Estimates for ideal, clean interfaces

[ML-r2SCAN+rVV10] tetragonal TiSb₂(101)/AlB2-type ThNi₂(101̄0) interface: interfacial work of separation = 3.17 J/m^2
[ML-r2SCAN+rVV10] R-3 MgPdF6(0001) on Fddd RuGa2(010): interfacial work of separation = 3.66 J/m^2
[ML-r2SCAN+rVV10] γ-Ni(110)/orthorhombic KO(110) interface (remark: this method failed a lab check: work of separation): interfacial work of separation = 1.22 J/m^2
[ML-r2SCAN+rVV10] tetragonal LaCuOSe(100)/ReO3-type ScF₃(110) interface: interfacial work of separation = 0.75 J/m^2
[ML-r2SCAN+rVV10] Tl(0001) on Sn-ended CaSnO3(010) (orthorhombic perovskite structure) (remark: this method failed a lab check: a work of adhesion's change between two substrates): interfacial work of separation = 0.91 J/m^2
[ML-r2SCAN+rVV10] marcasite-type NiSb₂(010)/orthorhombic MoO₃(100) interface (remark: this method failed a lab check: work of separation): interfacial work of separation = 0.32 J/m^2
[ML-r2SCAN+rVV10] B2 HoHg(110)/tetragonal Nb₅Ge₃(110) interface: interfacial work of separation = 2.92 J/m^2
[ML-r2SCAN+rVV10] cubic ThN(100)/B3 AlSb(110) interface (remark: this method failed a lab check: work of separation): interfacial work of separation = 1.24 J/m^2